Estimated by a model fitted to DFT

Compound & Method & Remark & Work of separation [J/m^2] \\
\hline
Tl(0001) on MgF2(110) (rutile structure) & ML-estimated r2SCAN+rVV10 & this method failed a lab check: a work of adhesion's change between two substrates & 0.36 \\
C2/m Ni$_{3}$Sn$_{4}$(001) grown on Pm-3m ThTe(100) & ML-estimated r2SCAN+rVV10 & - & 3.19 \\
Pm-3m BaSnO$_{3}$(110) grown on Ama2 Sr$_{2}$GeSe$_{4}$(010) & ML-estimated r2SCAN+rVV10 & - & 1.18 \\
C2/m Pt$_{3}$Si(110) grown on Fm-3m Rh(100) & ML-estimated r2SCAN+rVV10 & - & 4.22 \\
Pd(111)/Si-terminated W$_{5}$Si$_{3}$(110) (W5Si3 structure) interface & ML-estimated r2SCAN+rVV10 & this method has passed no lab check, and failed one on pairs that react & 4.22 \\
P-3m1 Mg$_{3}$Sb$_{2}$(10-11) grown on Cmcm AgCuS(100) & ML-estimated r2SCAN+rVV10 & - & 0.64 \\
P6$_{3}$/mmc InSe(0001) grown on P-31m CaSb$_{2}$O$_{6}$(10-11) & ML-estimated r2SCAN+rVV10 & - & 0.29 \\
P-6m2 ZrTe(10-10) grown on Fm-3m Al(111) & ML-estimated r2SCAN+rVV10 & - & 0.59 \\
Tl(0001) on B-ended MgB2(0001) (aluminium diboride structure) & ML-estimated r2SCAN+rVV10 & this method has passed no lab check, and failed one on pairs that react & 1.94 \\
Fm-3m Cs2PtCl6(100) on I-42d SiO2(110) & ML-estimated r2SCAN+rVV10 & - & 0.8 \\
P-3m1 SiTe$_{2}$(0001) grown on P-3m1 Co$_{2}$AlSi$_{2}$(01-11) & ML-estimated r2SCAN+rVV10 & - & 1.1 \\
F-43m InP(110) on I-42m Cu2CdSiTe4(110) & ML-estimated r2SCAN+rVV10 & - & 0.81 \\
Zn(0001)/Ni$_{2}$Si(100) (Co2Si structure) interface & ML-estimated r2SCAN+rVV10 & this method has passed no lab check, and failed one on pairs that react & 2.59 \\
Fm-3m TiN(100) grown on P6$_{3}$/mmc Nb$_{2}$AlC(0001) & ML-estimated r2SCAN+rVV10 & - & 3 \\
R-3m CuFeO$_{2}$(01-12) grown on Fm-3m KI(110) & ML-estimated r2SCAN+rVV10 & - & 0.38 \\
P-6m2 MoC(10-10) grown on I-4 Ni$_{3}$P(110) & ML-estimated r2SCAN+rVV10 & - & 3.44 \\